Estimates, from a fitted model

# ML-estimated volume per atom [Å³]; ML-estimated Debye temperature [K]; ML-estimated total thermal conductivity [W/mK]; ML-estimated microhardness [GPa]; ML-estimated enthalpy of formation [eV per atom]
Ba3Dy3.3Nd0.7O9 (R3, #146) is 17.1, 348, 1.3, 6.5, -3.54
Fe8EuP5 is 12.7, 445, 3.4, 9, -0.60
Ca2VS6Ta (P2_1/c, #14) is 20, 323, 1.0, 3.2, -1.61
Ba(AgP)2 is 22, 238, 5.6, 2.8, -0.57
BiCaFO2 is 15.8, 272, 1.9, 3.2, -2.55
Hg2FeF4Br2O4 is 16.3, 188, 0.9, 1.6, -1.02
MoH8Te6Se3 is 21, 151, 1.4, 1.0, -0.07
Yb6Mn4Al43 is 17.4, 424, 18, 4.1, -0.25
MnEr2N3 is 12.6, 427, 5.3, 13, -1.55
HgNaKGe4O10 is 14.1, 329, 1.8, 4.4, -1.82
AsAgBr2O8 is 15.0, 236, 1.0, 2.2, -0.25
Ni2GeAu is 13.0, 226, 21, 2.8, -0.18
Co2Rb3Ag3F12 is 15.9, 226, 0.9, 2.2, -2.17
Bi2Rb2Na2S5 is 28, 194, 0.58, 0.9, -0.94
NbLi3 is 17.7, 303, 27, 0.8, 0.14
Sm1.92Yb0.08O3 (C2/m) is 15.3, 373, 2.5, 7.6, -3.78
K2SeHF5 is 16.0, 224, 0.79, 0.9, -2.17
K4CuBr6 is 32, 150, 0.8, 0.61, -1.60
AsOBr2 is 27, 134, 1.1, 0.75, -0.77
In0.7Nb0.3 is 21, 278, 12, 3.2, -0.11
Cd2Rb3Br7 is 34, 143, 0.56, 0.38, -1.59
VCoB (P-62m) is 9.6, 661, 18, 16, -0.54
CaB2Fe2 is 12.8, 482, 15, 9, -0.27
YPrLi2 is 27, 213, 17, 0.8, -0.01